According to ML-r2SCAN, a (10-11) slab of Al2MgC2 (space group P-3m1) (from the bulk band edges) has a valence band maximum below the vacuum level of 3.67 eV. At the ML-r2SCAN level, amorphous SiO2/HfO2 with a mixed-oxide dipole layer (75% Tc, 25% Ga) (remark: a learned potential made the glass; this method failed a lab check; the HfO2 is largely crystalline) shows a shift in threshold voltage of -0.117 V. According to ML-r2SCAN+rVV10, Bi(0001) in contact with scheelite-structured BaWO4(101) (remark: this method failed a lab check) has an ideal work of separation of 0.24 J/m^2. At the ML-r2SCAN+rVV10 level, non-crystalline Hf0.68Zr0.2Al0.12O1.94 (remark: a learned potential made the glass) shows a mass density (ρ) of 8.13 g/cm³.